Compound & Symmetry & Case & Method & Remark & Result \\
\hline
Na$_{2}$UO$_{4}$ (sodium monouranate) & R3 & - & ML-r²SCAN & - & static relative permittivity 11.2 \\
zinc-blende BeTe(111)B covered by hexagonal ZnO(11$\bar{2}$0), coincidence cell 2 & - & - & ML-r2SCAN+rVV10 & this method failed a lab check & work per unit area to separate the interface into two free surfaces 1.65 J m⁻² \\
RbMoSbO$_{6}$ & P4$_{1}$ & - & ML-r2SCAN+U & without LO-TO splitting & highest Γ-point phonon frequency 917 1/cm \\
non-crystalline Si–K–Na–O (27 at.% Si, 9.5 at.% K, 3.2 at.% Na and 60.3 at.% O) & - & - & ML-r2SCAN+rVV10 & a learned potential made the glass & formation energy E$_{f}$ -2.83 eV per atom \\
Ge$_{0.21875}$Si$_{0.78125}$/Si heterojunction, pseudomorphic on Ge(110) & - & - & ML-HSE06 + SOC & this method failed a lab check & valence band offset E$_{v}$(Si$_{0.78125}$Ge$_{0.21875}$) − E$_{v}$(Si) 0.11 eV \\
a-HfSiO$_{4}$ with a Tc$_{3}$Ru metal gate, interfacial oxygen 7 nm⁻² & - & - & ML-r²SCAN & a learned potential made the glass; this method failed a lab check & effective work function (EWF) 5.33 eV \\
Sr$_{2}$HIO$_{6}$ & I4$_{1}$/amd & - & ML-r²SCAN & - & bulk modulus B$_{0}$ 77 GPa \\
Ag2CdSiSe3S & Cm & Cu on Se's site & ML-r2SCAN+rVV10 with HSE06 band edges & further charges may be stable & ε(0/-1) − E$_{v}$ 1.08 eV \\
tetragonal La$_{2}$O$_{2}$Te(101) on a hexagonal MoSe$_{2}$(0001) substrate & - & - & ML-r2SCAN+rVV10 with HSE06 band edges & - & valence band offset E$_{v}$(La$_{2}$O$_{2}$Te) − E$_{v}$(MoSe$_{2}$) 0.95 eV \\
Tl(0001) on YAlO3(100) (orthorhombic perovskite structure) & - & - & ML-r2SCAN+rVV10 & this method failed a lab check & reversible work per unit area to separate the interface into two free surfaces 0.61 J m⁻² \\
orthorhombic ZnSiN$_{2}$(100) on a monoclinic ScAl$_{3}$N$_{4}$(010) [wurtzite (11-20)] substrate & - & - & ML-r2SCAN+rVV10 with HSE06 band edges & - & valence band offset E$_{v}$(ZnSiN$_{2}$) − E$_{v}$(ScAl$_{3}$N$_{4}$) 0.24 eV \\
non-crystalline Si–Ta–O (32.17 at.% Si, 1 at.% Ta and 66.83 at.% O) & - & - & ML-HSE06 & a learned potential made the glass & estimated E$_{g}$ (with band tails) 6.26 eV \\
YSc3Se6 & P21/m & - & ML-r2SCAN+rVV10 & - & static relative permittivity 20.3 \\
non-crystalline Ge–Si–Al–Na–O (21.8 at.% Ge, 6.4 at.% Si, 3.9 at.% Al, 3.6 at.% Na and 64.2 at.% O) & - & - & ML-r2SCAN+rVV10 & a learned potential made the glass & density ρ 3.41 g cm⁻³ \\
SbMgO$_{4}$ & I4$_{1}$md & Sb–Mg antisite pair, charge: 0 & ML-r2SCAN+U & - & energy required to interchange two atoms on nearby lattice sites 1.21 eV \\
Ba$_{4}$Ta$_{2}$O$_{9}$ & P$\bar{3}$c1 & - & ML-r²SCAN & - & E$_{f}$ -3.16 eV per atom \\